Machine-learning estimates, not calculations

ML-estimated HSE06 gives In on the Hf site next to a N atom at an interstitial site in monoclinic HfO2 [P21/c] (remark: shallow levels aren't counted) a transition level above valence band (-2/-4) of 3.92 eV.
ML-HSE06 gives a nearest-neighbor pair of a vacant Ga site and a vacancy on the Ga site in wurtzite GaN [P63mc] a binding energy (positive if they attract) (v_Ga(-1) + v_Ga(0) → v_Ga–v_Ga(-1)) of 1.04 eV.